1. orthorhombic VMg2AcN4 (space group Pmn21): ML-DFT-r2SCAN largest longitudinal e 0.79 C/m²
2. cubic Fe4S (space group Pm-3m): ML-DFT-r2SCAN elastic constant (C11) 191 GPa
3. BaCaGe2F8 (space group P1): ML-DFT-HSE06 estimated least direct gap 5.54 eV
4. orthorhombic Co3ZnF8 (space group C222): ML-r2SCAN+U electron mass (along c) 3.8 m_e